Within ML-r2SCAN+U, Sr₂CoZrO₆ [No. 225] is found to have an energy offset ΔE to the next same-spin valence band of 0.001 eV.
Mo₃B₇O₁₃F [No. 219] was studied in ML-r2SCAN+U, where its energy offset ΔE to the next same-spin valence band equals 0.002 eV.
Co(VO)₂(CO₄)₂ [No. 14] was studied in ML-r2SCAN+U, where its energy offset ΔE to the next same-spin valence band equals 0.006 eV.
Within ML-r2SCAN+rVV10, K₃NaU₂Te₆ [No. 12] is found to have an energy offset ΔE to the next same-spin valence band of 0.029 eV.
Within ML-r2SCAN, NaAlCr4Se8 [F-43m] is found to have an energy offset ΔE to the next same-spin valence band of 0.000 eV.
Within ML-r2SCAN+U, Li₂Ni₃Sn₂Mo₂F₁₈ [No. 107] is found to have an energy offset ΔE to the next same-spin valence band of 0.012 eV.
NaMo₃O₈ [No. 12] was studied in ML-r2SCAN+U, where its energy offset ΔE to the next same-spin valence band equals 0.118 eV.
Within ML-r2SCAN, Gd₇ScMo₁₂O₄₈ [No. 8] is found to have an energy offset ΔE to the next same-spin valence band of 0.003 eV.
RaMn₃(PS₄)₃ [No. 74] was studied in ML-r2SCAN+U, where its energy offset ΔE to the next same-spin valence band equals 0.011 eV.
Within ML-r2SCAN+U, SrCrF₅ [No. 15] is found to have an energy offset ΔE to the next same-spin valence band of 0.077 eV.
RbCrBr₃ [No. 15] was studied in ML-r2SCAN+U+rVV10, where its energy offset ΔE to the next same-spin valence band equals 0.080 eV.
Na₂BiPuS₄ [No. 10] was studied in ML-r2SCAN+rVV10, where its energy offset ΔE to the next same-spin valence band equals 0.145 eV.